ML estimates for known or invented materials.

O$_{18}$RaW$_{6}$ [P6mm]; ML-r2SCAN+U; formation energy: -2.33 eV/atom
Si0.5625Ge0.4375/Si0.25Ge0.75 on Si(001); ML-HSE06 + SOC (remark: this method failed a lab check); hole barrier from the first layer into the second: -0.33 eV
monolayer PdSe$_{2}$ in contact with AuAl$_{2}$(111); ML-r2SCAN+rVV10; unrelaxed work of separation: 2.08 J/m²
Cd$_{6}$GeIr$_{6}$Na$_{10}$Te$_{48}$ [Pnnm]; ML-r2SCAN+rVV10; bulk modulus: 31.8 GPa